Neural-network predictions for possibly hypothetical materials

* Ba2ZrIn12PoO26 [P-1]: ML-r²SCAN energy of formation -1.94 eV/atom
* orthorhombic BaNiAl [Pnma]: ML-GGA-PBEsol energy of formation -0.20 eV/atom
* Sc2Rh3In [P4/mmm]: ML-r²SCAN energy of formation -0.95 eV/atom
* monoclinic Ca2Sn2S5 [P21/c]: ML-r²SCAN energy of formation -1.32 eV/atom
* V5GaB2 [I4/mcm]: ML-r²SCAN energy of formation -0.55 eV/atom
* orthorhombic Ba3SrY2In2Se10 [Cmcm]: ML-HSEsol energy of formation -1.86 eV/atom
* monoclinic Y3SiSn3BRh4 [Cc]: ML-r²SCAN energy of formation -0.88 eV/atom
* triclinic AuPaCl6 [P-1]: ML-r2SCAN+rVV10 energy of formation -1.68 eV/atom
* orthorhombic Y2Ti3O9 [Pna21]: ML-r2SCAN+rVV10 energy of formation -3.62 eV/atom
* monoclinic Ca3SiH2 [Pm]: ML-r²SCAN energy of formation -0.53 eV/atom
* La6CuAs2 [P-62m]: ML-r2SCAN+rVV10 energy of formation -0.77 eV/atom
* orthorhombic CaCu3As [Cmcm]: ML-r²SCAN energy of formation -0.36 eV/atom
* triclinic MnFeB3O7 [P1]: ML-r2SCAN+U energy of formation -2.37 eV/atom
* rhombohedral GdCoH6 [R-3m]: ML-r²SCAN energy of formation -0.40 eV/atom
* rhombohedral W3Ta3Al2 [R32]: ML-r²SCAN energy of formation -0.13 eV/atom
* orthorhombic K5NaO2Cl2 [Amm2]: ML-r2SCAN+rVV10 energy of formation -1.66 eV/atom
* trigonal PtGeIrO6 [P-31c]: ML-r²SCAN energy of formation -1.00 eV/atom
* monoclinic Y3Au3Al8 [C2/m]: ML-r²SCAN energy of formation -0.63 eV/atom
* Co3In3P4 [P21/m]: ML-r2SCAN+rVV10 energy of formation -0.28 eV/atom
* tetragonal Y2Hf2O5Se2 [I4/mmm]: ML-r²SCAN energy of formation -3.33 eV/atom
* orthorhombic NaGaGeS4 [Pnn2]: ML-r²SCAN energy of formation -0.85 eV/atom
* triclinic BiGaO2(CO3) [P-1]: ML-r2SCAN+rVV10 energy of formation -1.64 eV/atom
* rhombohedral K4CaCr3F12 [R-3]: ML-r2SCAN+rVV10 energy of formation -3.13 eV/atom
* La2Rh3OAl2 [P3m1]: ML-r²SCAN energy of formation -1.38 eV/atom